Estimates for ideal, clean interfaces

## Immm K2PtS2(001) on P-43m Cu3TaSe4(100)
ML-r2SCAN+rVV10 results
work of separation W<sub>sep</sub>: 0.8 J/m^2

## Ni<sub>2</sub>Si(001)/HfGe<sub>2</sub>(010) interface
ML-r2SCAN+rVV10 results
work of separation W<sub>sep</sub>: 3.59 J/m^2

## Bi<sub>2</sub>TeO<sub>6</sub>(110)/TlI(010) interface
ML-r2SCAN+rVV10 results
work of separation W<sub>sep</sub>: 0.48 J/m^2

## HfN(100)/BaNiF<sub>6</sub>(10-10) interface
ML-r2SCAN+rVV10 results
remark: this method failed a lab check: work of separation
work of separation W<sub>sep</sub>: 3.95 J/m^2

## MoB<sub>2</sub>(10-14)/Ti<sub>2</sub>AlC(0001) interface
ML-r2SCAN+rVV10 results
work of separation W<sub>sep</sub>: 4.91 J/m^2

## SiSe<sub>2</sub>(010)/ThO<sub>2</sub>(110) interface
ML-r2SCAN+rVV10 results
work of separation W<sub>sep</sub>: 0.43 J/m^2

## Ca(100)/ScRh<sub>3</sub>(100) interface
ML-r2SCAN+rVV10 results
work of separation W<sub>sep</sub>: 3.08 J/m^2

## SrF<sub>2</sub>(110)/Cu<sub>2</sub>ZnSiTe<sub>4</sub>(110) interface
ML-r2SCAN+rVV10 results
work of separation W<sub>sep</sub>: 0.45 J/m^2

## MnIr(112)/AlN(11-20) interface
ML-r2SCAN+rVV10 results
remark: this method failed a lab check: work of separation
work of separation W<sub>sep</sub>: 2.34 J/m^2

## Ge<sub>2</sub>ON<sub>2</sub>(010)/Be<sub>2</sub>C(111) interface
ML-r2SCAN+rVV10 results
work of separation W<sub>sep</sub>: 2.32 J/m^2

## KI(110)/WSe<sub>2</sub>(0001) interface
ML-r2SCAN+rVV10 results
work of separation W<sub>sep</sub>: 0.21 J/m^2

## monoclinic MoO<sub>2</sub>(10-1)/ThRh<sub>3</sub>(111) interface
ML-r2SCAN+rVV10 results
work of separation W<sub>sep</sub>: 2.58 J/m^2

## Co<sub>2</sub>FeAl(111)/PbO(100) interface
ML-r2SCAN+rVV10 results
remark: this method failed a lab check: work of separation
work of separation W<sub>sep</sub>: 1.1 J/m^2

## MoN(10-10)/YMg(110) interface
ML-r2SCAN+rVV10 results
work of separation W<sub>sep</sub>: 3.39 J/m^2

## RhTe(10-10)/CaZrO<sub>3</sub>(100) interface
ML-r2SCAN+rVV10 results
remark: this method failed a lab check: work of separation
work of separation W<sub>sep</sub>: 0.61 J/m^2

## body-centered cubic W(100)/V<sub>3</sub>B<sub>2</sub>(110) interface
ML-r2SCAN+rVV10 results
work of separation W<sub>sep</sub>: 5.82 J/m^2

## P-4m2 Ga2AsP(112) [zincblende (110)] on Ia-3 Pr2O3(110)
ML-r2SCAN+rVV10 results
work of separation W<sub>sep</sub>: 1.53 J/m^2

## Pm-3m YMg(100) on P63/mmc Tm(0001)
ML-r2SCAN+rVV10 results
work of separation W<sub>sep</sub>: 2.16 J/m^2

## ThN(111)/SiO<sub>2</sub>(101) (P4<sub>1</sub>2<sub>1</sub>2) interface
ML-r2SCAN+rVV10 results
remark: this method failed a lab check: work of separation
work of separation W<sub>sep</sub>: 3.24 J/m^2

## Ce(111) in contact with BaO-terminated cubic perovskite-structured BaZrO<sub>3</sub>(001)
ML-r2SCAN+rVV10 results
remark: this method failed a lab check: a work of adhesion's change between two substrates
work of separation W<sub>sep</sub>: 1.19 J/m^2

## P4/mmm NbIr(100) on P63/mmc Tm(10-11)
ML-r2SCAN+rVV10 results
work of separation W<sub>sep</sub>: 4.37 J/m^2

## SmRh(110)/Cr<sub>2</sub>AlC(0001) interface
ML-r2SCAN+rVV10 results
work of separation W<sub>sep</sub>: 3.76 J/m^2

## ScGe<sub>2</sub>(010)/TiN(100) interface
ML-r2SCAN+rVV10 results
work of separation W<sub>sep</sub>: 1.55 J/m^2

## Rh(111) in contact with rhombohedral trifluoride-structured AlF<sub>3</sub>(10−10)
ML-r2SCAN+rVV10 results
remark: this method failed a lab check: a work of adhesion's change between two substrates
work of separation W<sub>sep</sub>: 0.25 J/m^2

## CuGaS<sub>2</sub>(101)/KO(110) interface
ML-r2SCAN+rVV10 results
work of separation W<sub>sep</sub>: 0.71 J/m^2

## SrY<sub>2</sub>O<sub>4</sub>(001)/InSe(0001) (P-6m2) interface
ML-r2SCAN+rVV10 results
work of separation W<sub>sep</sub>: 0.42 J/m^2

## BaAg<sub>2</sub>(121)/ScNiBi(110) interface
ML-r2SCAN+rVV10 results
remark: this method failed a lab check: work of separation
work of separation W<sub>sep</sub>: 1.53 J/m^2

## I4/mcm Ta2Ni(110) on R-3c TeO3(0001)
ML-r2SCAN+rVV10 results
remark: this method failed a lab check: work of separation
work of separation W<sub>sep</sub>: 8.61 J/m^2

## ThN(100)/TiSi<sub>2</sub>(111) (Fddd) interface
ML-r2SCAN+rVV10 results
work of separation W<sub>sep</sub>: 2.08 J/m^2

## Sr(111) in contact with scheelite-structured HfGeO<sub>4</sub>(112)
ML-r2SCAN+rVV10 results
remark: this method failed a lab check: a work of adhesion's change between two substrates
work of separation W<sub>sep</sub>: 2.47 J/m^2

## P6/mmm ScB2(0001) on Fm-3m K2SiF6(111)
ML-r2SCAN+rVV10 results
remark: this method failed a lab check: work of separation
work of separation W<sub>sep</sub>: 0.29 J/m^2

## Pm-3m TmIn3(100) on Fddd TiGe2(111)
ML-r2SCAN+rVV10 results
work of separation W<sub>sep</sub>: 1.88 J/m^2